{"compound": "ScLiFr2As2", "space_group": "Ibam", "method": "ML-r2SCAN+SOC", "conduction-band spin-splitting coefficient α [eV Å]": 0.0000}